Output of a DFT surrogate.

Within ML-DFT (r2SCAN), a dilute Nb dopant in nickel [Im-3m] is found to have a solution enthalpy referenced to the pure solute element of -0.59 eV.
A dilute Y dopant in tin [I4_1/amd] was studied in ML-DFT (r2SCAN), where its solution enthalpy referenced to the pure solute element equals -1.18 eV.